crystal & space group & system & functional & remark & result \\
\hline
CdSe(000-1) contacted by Rh₃Se₈ & - & - & ML-DFT (r2SCAN) & - & interfacial energy σ 0.61 J/m^2 \\
monoclinic Mg₃(PO₄)₂·8H₂O & C2/c, no. 15 & - & ML-r²SCAN+rVV10 & - & formation energy from the elements -1.73 eV atom⁻¹ \\
InSiTe3 & C2/m & Zr on Te's site & ML-hybrid DFT (HSE06) & further charges may be stable & (0/+) level relative to the valence band maximum 0.65 eV \\
monoclinic Si(OH)₂·H₂O & Cc, no. 9 & - & ML-DFT (r2SCAN) & - & r2SCAN-calculated ε_inf 2.22 \\